Estimated by a model fitted to DFT

- Pm-3m CsPbBr3(110) on Fd-3m MgAl2O4(110): estimated r²SCAN+rVV10 work of separation 0.64 J/m²
- Fm-3m HfN(100) on P4/mbm Hf3Ge2(100): estimated r²SCAN+rVV10 work of separation 2.69 J/m²
- orthorhombic vanadium monoboride (010)/silica(100) (P41212) junction: estimated r²SCAN+rVV10 (remark: this method failed a lab check: work of separation) work of separation 3.11 J/m²
- hexagonal Zr5Si3(10-10)/hexagonal tungsten disulfide (0001) junction: estimated r²SCAN+rVV10 (remark: this method failed a lab check: work of separation) work of separation 1.74 J/m²
- orthorhombic Cu2SnTe3(010)/orthorhombic silver selenate (011) junction: estimated r²SCAN+rVV10 (remark: this method failed a lab check: work of separation) work of separation 0.69 J/m²
- cubic niobium nitride (100)/trigonal hafnium disulfide (0001) junction: estimated r²SCAN+rVV10 (remark: this method failed a lab check: work of separation) work of separation 1.22 J/m²
- C15 MgCu2(111)/cubic SrPd2(111) junction: estimated r²SCAN+rVV10 work of separation 2.2 J/m²
- Im-3m Na(110) on C2/m Ni3Sn4(001): estimated r²SCAN+rVV10 work of separation 1.14 J/m²
- tetragonal tin(101)/fcc copper(100) junction: estimated r²SCAN+rVV10 work of separation 2.13 J/m²
- orthorhombic nickel germanide (001)/monoclinic titanium monoxide (201) junction: estimated r²SCAN+rVV10 work of separation 2.57 J/m²
- cubic potassium hexachloropalladate(IV) (100)/silica(001) (P41212) junction: estimated r²SCAN+rVV10 work of separation 1.24 J/m²
- Fm-3m YH2(111) on P21/c Ba2TiO4(001): estimated r²SCAN+rVV10 (remark: this method failed a lab check: work of separation) work of separation 0.68 J/m²
- tetragonal InGaSb2(100) [zincblende (110)]/cubic hafnium oxide (110) junction: estimated r²SCAN+rVV10 work of separation 0.87 J/m²
- aluminum(111) deposited on baddeleyite-type hafnium oxide (001): estimated r²SCAN+rVV10 (remark: this method failed a lab check: a work of adhesion's change between two substrates) work of separation 1.28 J/m²
- orthorhombic titanium monosilicide (001)/tetragonal tristrontium silicate (101) junction: estimated r²SCAN+rVV10 (remark: this method failed a lab check: work of separation) work of separation 1.65 J/m²
- β-WP2(010)/orthorhombic Cs2Se3(110) junction: estimated r²SCAN+rVV10 (remark: this method failed a lab check: work of separation) work of separation 0.52 J/m²
- P63/mcm Ti5Si3(10-10) on Pm-3m KZnF3(100): estimated r²SCAN+rVV10 (remark: this method failed a lab check: work of separation) work of separation 2.44 J/m²
- CsCl-type SmRh(100)/tetragonal copper dialuminide (110) junction: estimated r²SCAN+rVV10 work of separation 4.2 J/m²
- P4/mmm BaNb4O6(100) on P4/nmm BiOI(001): estimated r²SCAN+rVV10 (remark: this method failed a lab check: work of separation) work of separation 0.8 J/m²
- hexagonal zinc(0001)/tetragonal pentatantalum trisilicide (110) junction: estimated r²SCAN+rVV10 work of separation 3.39 J/m²
- I4/mmm ZrH2(101) on Fm-3m Pb(100): estimated r²SCAN+rVV10 work of separation 1.25 J/m²
- tetragonal V8N(110)/orthorhombic BaPdS2(110) junction: estimated r²SCAN+rVV10 (remark: this method failed a lab check: work of separation) work of separation 2.83 J/m²
- cubic TmAu(110)/orthorhombic Cu2SnTe3(121) junction: estimated r²SCAN+rVV10 work of separation 1.71 J/m²
- hexagonal ruthenium(10-10)/orthorhombic hafnium monosilicide (210) junction: estimated r²SCAN+rVV10 work of separation 4.27 J/m²